Surrogate-model predictions

P4/mmm MnPt(101) on Fm-3m Co2MnSn(111); ML-estimated r2SCAN+rVV10; work of separation per unit area 3.73 J m-2
hexagonal Ru(10-11) on tetragonal Fe2B(101); ML-estimated r2SCAN+rVV10; work of separation per unit area 4.93 J m-2